Estimated by a model fitted to DFT

We ran surrogate r2SCAN on vacancy-mediated Nb_Si (V_Si partner) in C54 TiSi2 and found that its energy barrier for diffusion (excluding formation) is 1.54 eV.
We ran estimated r2SCAN on Ge atom at an interstitial site in the +4 charge state in fluorite CaF2 and found that its kinetic barrier to long-range diffusion is 2.65 eV.
We ran ML-predicted HSE06 on Bi on C's site next to Cl on C's site in 4H-SiC (remark: shallow levels aren't counted) and found that its position of the 0/-1 level above the VBM is 2.77 eV.
We ran ML-estimated HSE06 on the Hf_Ga-Si_O pair in beta-Ga2O3 and found that its binding energy of the +3 complex is -0.93 eV.
We ran ML-estimated HSE06 on the Sc_Zr substitutional defect and P substituting for Zr side by side in monoclinic ZrO2 and found that its energy released by the reaction P_Zr(-1) + Sc_Zr(-1) → P_Zr–Sc_Zr(-2) is 0.02 eV.
We ran ML-estimated HSE06 on N on C's site next to Si on C's site in C [Fd-3m] and found that its binding energy (positive if they attract) (N_C(0) + Si_C(0) → N_C–Si_C(0)) is 1 eV.
We ran ML-estimated HSE06 on the Cl_O-Ni_i complex in θ-Al2O3 and found that its binding energy of the complex formed via Cl_O(+1) + Ni_i(0) → Cl_O–Ni_i(+1) is 0.37 eV.
We ran estimated HSE06 on Mo migration by the interstitial mechanism in Y3Al5O12 [Ia-3d] (garnet, charge +6) and found that its migration energy is 1.87 eV.
When Mn on the Ge site paired with N in place of one Ge atom in diamond-cubic Ge [Fd-3m] is calculated with ML-HSE06, the binding energy with pair and constituents neutral is 1.41 eV.
When the Ga_O-N_i pair in α-quartz SiO2 is calculated with ML-estimated HSE06, the charge-neutral pair binding energy is 3.5 eV.
We ran estimated HSE06 on Nb on the Si site next to an O vacancy in zircon (ZrSiO4) and found that its binding energy (positive if they attract) (Nb_Si(0) + v_O(0) → Nb_Si–v_O(0)) is 1.19 eV.
We ran ML-estimated HSE06 on a vanadium interstitial defect complexed with a Be interstitial defect in cubic scandia [Ia-3] (remark: shallow levels aren't counted) and found that its (3+/4+) CTL above the VBM is 2.85 eV.
When the interstitial Ga atom in charge state +1 in TiO2 (anatase) is calculated with ML-predicted HSE06, the kinetic barrier to long-range diffusion is 0.98 eV.
When the Hf_Si-Cl_i pair in hafnon, HfSiO4 is calculated with ML-predicted HSE06 (remark: shallow levels aren't counted), the transition level below conduction band (+2/+1) is 6.59 eV.
When Co_i with charge 0 in SiGe [F-43m] (ordered zinc-blende) is calculated with ML-predicted HSE06, the energy barrier for diffusion (excluding formation) is 0.37 eV.
We ran ML-HSE06 on a C atom occupying an O site paired with Cd substituting for Hf in monoclinic HfO2 [P21/c] (remark: shallow levels aren't counted) and found that its thermodynamic -3/-4 level above the valence band is 3.81 eV.
We ran estimated HSE06 on I in interstitial configuration in charge state +1 in Si3N4 [P63/m] (β-phase) and found that its migration energy is 0.28 eV.
We ran ML-predicted r2SCAN on migration of interstitial H in BAs [F-43m] (zinc-blende, charge -1) and found that its kinetic barrier to long-range diffusion is 1 eV.
When the nearest-neighbour configuration of Sc at a site normally held by Al and the Be_Al substitutional defect in wurtzite AlN is calculated with ML-estimated HSE06, the binding energy at E_F = mid-gap is 0.1 eV.
We ran ML-predicted HSE06 on a complex of substitutional Se on the N sublattice and a Cr_i interstitial in wurtzite GaN and found that its binding energy (positive if they attract) (Se_N(+1) + Cr_i(+2) → Se_N–Cr_i(+3)) is -1.01 eV.
We ran ML-predicted r2SCAN on the +2 state of Cu on interstitial sites in BN (hexagonal) and found that its diffusion barrier is 0.25 eV.
When Nb on Si's site next to interstitial Cl in silicon is calculated with estimated HSE06 (remark: shallow levels aren't counted), the +1/0 charge-state transition energy above the VBM is 0.75 eV.
We ran estimated HSE06 on In in place of one Sn atom next to a Co_i interstitial in litharge-type SnO and found that its binding energy of the pair in charge state +1 is 0.66 eV.
We ran ML-HSE06 on C on the In sublattice in the first coordination shell of Li occupying one In site in bixbyite In2O3 (remark: shallow levels aren't counted) and found that its thermodynamic charge transition level (+3/+2) from the valence band is 0.16 eV.
We ran ML-estimated HSE06 on Sc substituting for Hf paired with Y on the Zr sublattice at nearest-neighbour distance in Hf0.5Zr0.5O2 in hafnia's polar orthorhombic form, with Hf and Zr in alternate (001) planes and found that its binding energy (attraction positive) for Sc_Hf(0) + Y_Zr(0) → Sc_Hf–Y_Zr(0) is 0.87 eV.
When I_Ti + V_Ti complex in TiC [Fm-3m] (rock-salt) is calculated with surrogate r2SCAN, the migration enthalpy is 4.95 eV.
When the S_O-O_i pair in cubic Y2O3 [Ia-3] is calculated with ML-predicted HSE06, the neutral-state association energy is 2.36 eV.
When C on S's site next to Zr on Mo's site in bulk 2H-MoS2 is calculated with ML-estimated HSE06 (remark: shallow levels aren't counted), the 0/-1 level, VBM-referenced is 0.16 eV.
When P atom at an interstitial site, q = +3 in Cu2O [Pn-3m] (cuprite) is calculated with surrogate r2SCAN, the migration barrier is 1.05 eV.
When Li at an interstitial site and interstitial N on neighbouring sites in zinc-blende GaAs is calculated with ML-predicted HSE06, the pair binding energy for a Fermi level at the conduction band's bottom is 0.89 eV.
We ran surrogate r2SCAN on Nb_int in charge state +3 in zinc-blende ZnSe and found that its rate-limiting migration barrier is 1.38 eV.
We ran surrogate HSE06 on a Hf atom occupying an In site paired with Li substituting for Ga in crystalline InGaZnO4, with Ga and Zn ordered in rows and found that its binding energy of the complex formed via Hf_In(+1) + Li_Ga(-1) → Hf_In–Li_Ga(0) is 0.53 eV.